Machine-learning estimates for known or invented materials.

ML-r2SCAN+rVV10 gives R-3m NaYS2(0001) on P-3m1 MgAl2C2(0001) (remark: this method failed a lab check) a work of separation of 0.34 J/m².

ML-r2SCAN+rVV10 predicts that half-Heusler LiZnP (110) covered by tetragonal Sn (101) (remark: this method failed a lab check) has a work of separation of 0.74 J/m².

ML-r2SCAN+rVV10 gives monoclinic Al2O3 (100) covered by rhombohedral KYS2 (0001) (remark: this method failed a lab check) a work of separation of 0.18 J/m².

ML-r2SCAN+rVV10 predicts that R-3m Bi(0001) on I-42d CuAlTe2(110) (remark: this method failed a lab check) has a work of separation of 0.29 J/m².